Machine-learning estimates, not calculations

ML-predicted r2SCAN+rVV10 run on SrTl(111) deposited on Ta4N5(001) finished: ideal work of separation = 1.5 J/m²
ML-predicted r2SCAN+rVV10 run on Rh(001) deposited on OsO2(110) (rutile type) (remark: this method has passed no lab check, and failed one on pairs that react) finished: ideal work of separation = 2.6 J/m²
ML-predicted r2SCAN+rVV10 run on R-3m Cs2O(0001) on P-3m1 SrMg2N2(0001) finished: ideal work of separation = 0.3 J/m²
ML-predicted r2SCAN+rVV10 run on BaNbO3(100) deposited on RuAl(110) finished: ideal work of separation = 2.4 J/m²
ML-predicted r2SCAN+rVV10 run on Fm-3m Pt(110) on Pm-3n Nb3Ge(100) finished: ideal work of separation = 6 J/m²
ML-predicted r2SCAN+rVV10 run on CaUO4(01-12) deposited on CuSbS2(001) finished: ideal work of separation = 0.7 J/m²
ML-predicted r2SCAN+rVV10 run on cubic ZrO2(111) deposited on BaBr2(001) finished: ideal work of separation = 0.6 J/m²
ML-predicted r2SCAN+rVV10 run on FePd(001) deposited on Mg(10-10) finished: ideal work of separation = 2.8 J/m²
ML-predicted r2SCAN+rVV10 run on bcc W(110) deposited on V3B4(112) finished: ideal work of separation = 5.8 J/m²
ML-predicted r2SCAN+rVV10 run on NbB2(10-11) deposited on Pa(110) finished: ideal work of separation = 3.6 J/m²
ML-predicted r2SCAN+rVV10 run on SrRuO3(010) deposited on HfTe3(001) finished: ideal work of separation = 0.9 J/m²
ML-predicted r2SCAN+rVV10 run on Fddd TiSi2(001) on I4/mmm Mn2Au(110) finished: ideal work of separation = 3.4 J/m²
ML-predicted r2SCAN+rVV10 run on Zr(10-10) deposited on Nb2C(100) finished: ideal work of separation = 5.5 J/m²
ML-predicted r2SCAN+rVV10 run on Cmcm YGe(111) on P63/mmc Tc(10-10) finished: ideal work of separation = 3.2 J/m²
ML-predicted r2SCAN+rVV10 run on I4/mcm Ta2Si(101) on P6/mmm TaB2(0001) finished: ideal work of separation = 4.7 J/m²
ML-predicted r2SCAN+rVV10 run on P4/mcc NbTe4(110) on I-42m Cu2ZnSiTe4(103) (remark: this method failed a lab check: work of separation) finished: ideal work of separation = 0.4 J/m²
ML-predicted r2SCAN+rVV10 run on TaAs(101) deposited on Li2S(111) (remark: this method failed a lab check: work of separation) finished: ideal work of separation = 0.4 J/m²
ML-predicted r2SCAN+rVV10 run on MgCN2(01-12) deposited on CuCrO2(11-20) finished: ideal work of separation = 1 J/m²
ML-predicted r2SCAN+rVV10 run on P4/mmm TaRu(111) on Pnma BaCu2S2(100) (remark: this method failed a lab check: work of separation) finished: ideal work of separation = 3.4 J/m²
ML-predicted r2SCAN+rVV10 run on R-3m B(10-11) on P63/mmc WSe2(0001) finished: ideal work of separation = 0.7 J/m²
ML-predicted r2SCAN+rVV10 run on NiSi(001) deposited on Fe2B(101) finished: ideal work of separation = 3.9 J/m²
ML-predicted r2SCAN+rVV10 run on KI(110) deposited on ferroelectric orthorhombic HfO2(110) finished: ideal work of separation = 0.7 J/m²
ML-predicted r2SCAN+rVV10 run on Bi2Te3(0001) deposited on GeSe(100) finished: ideal work of separation = 0.3 J/m²
ML-predicted r2SCAN+rVV10 run on TiO2(112) (I41/amd) deposited on SiS2(010) finished: ideal work of separation = 0.3 J/m²